Surrogate-model predictions for known or invented materials:

At the ML-r²SCAN+rVV10 with HSE06 band edges level, aluminum nitride (11−20) (wurtzite structure) covered by nickel(111) shows an n-type barrier height of 3.10 eV.

According to ML-r²SCAN+rVV10 with HSE06 band edges, yttrium fluoride (111) (β-YF3 structure) covered by platinum(111) has an n-type barrier height of 5.29 eV.